Machine-learning estimates, not calculations

Calculations on P on the Hf site complexed with a F interstitial in monoclinic hafnia (space group #14) with ML-estimated HSE06 yield a binding energy (($\mathrm{P_{Hf}}$-$\mathrm{F_{i}}$)′′ from $\mathrm{P_{Hf}}$′ + $\mathrm{F_{i}}$′, isolated defects minus complex) of 0.37 eV. With ML-predicted HSE06, we obtain for P on the N site complexed with a Cl interstitial in GaN (gallium(III) nitride) a binding energy (($\mathrm{P_{N}}$-$\mathrm{Cl_{i}}$)$^{••}$ from $\mathrm{P_{N}}^{•}$ + $\mathrm{Cl_{i}}^{•}$, isolated defects minus complex) of 0.37 eV. Calculations on F on the Si site complexed with N on the C site in beta-silicon carbide with ML-HSE06 yield a binding energy (neutral pair from neutral constituents, isolated defects minus complex) of 2.53 eV.